# Properties predicted by machine learning (not calculations)

Calculations on the fcc Al (110)/cubic BaO (100) contact with ML-r2SCAN+rVV10 with HSE06 band edges (remark: this method failed a lab check) yield an electron injection barrier of 0.1 eV.

Calculations on the fcc Cu (111)/hexagonal TlInS₂ (0001) contact with ML-r2SCAN+rVV10 with HSE06 band edges (remark: this method failed a lab check) yield an electron injection barrier of 0.0 eV.